Estimates for ideal, clean interfaces

cubic YZn(110)/tetragonal tribarium silicate (001) stack by surrogate r2SCAN+rVV10 (remark: this method failed a lab check: work of separation) → work of separation W_sep 1.22 J m-2
bcc lithium(100)/cubic strontium titanate (100) stack by surrogate r2SCAN+rVV10 (remark: this method failed a lab check: work of separation) → work of separation W_sep 1.72 J m-2
tetragonal Nb5Te4(110)/trigonal BaMg2As2(10-11) stack by surrogate r2SCAN+rVV10 (remark: this method failed a lab check: work of separation) → work of separation W_sep 0.53 J m-2
hexagonal cadmium(10-10)/hexagonal niobium nitride (10-11) stack by surrogate r2SCAN+rVV10 → work of separation W_sep 2.56 J m-2